Surrogate-model predictions

Fm-3m LaTe(100) on Pm-3m PdCu3(100) by estimated r2SCAN+rVV10 → work of separation 2.1 J/m²
cubic ZrRh3(100) deposited on trigonal Pr2O2S(01-11) by estimated r2SCAN+rVV10 (remark: this method failed a lab check: work of separation) → work of separation 1.9 J/m²
P-31m CdAs2O6(10-12) on Pbca HfO2(001) by estimated r2SCAN+rVV10 → work of separation 1.4 J/m²
trigonal Ta2C(10-10) deposited on hexagonal Hf5Si3(0001) by estimated r2SCAN+rVV10 → work of separation 5 J/m²
Fd-3m YRh2(110) on Fm-3m NaBr(110) by estimated r2SCAN+rVV10 (remark: this method failed a lab check: work of separation) → work of separation 0.7 J/m²
P63/mcm Ti5Si3(10-11) on Fm-3m Ir(110) by estimated r2SCAN+rVV10 → work of separation 5.9 J/m²
α-Al(111) deposited on wurtz-stannite Cu2CdSiS4(010) by estimated r2SCAN+rVV10 (remark: this method failed a lab check: work of separation) → work of separation 0.8 J/m²
P-3m1 HfTe2(0001) on Fm-3m Al(110) by estimated r2SCAN+rVV10 → work of separation 0.5 J/m²
P4/mmm BaNb4O6(001) on Cmcm ZrSi2(010) by estimated r2SCAN+rVV10 → work of separation 2 J/m²
tetragonal BaNb4O6(001) deposited on hexagonal MoN(10-10) by estimated r2SCAN+rVV10 → work of separation 2.1 J/m²
cubic HfN(100) deposited on hexagonal AuSn(10-11) by estimated r2SCAN+rVV10 → work of separation 2.1 J/m²
P63/mmc ZrNi3(0001) on Fd-3m LaRh2(111) by estimated r2SCAN+rVV10 → work of separation 3.4 J/m²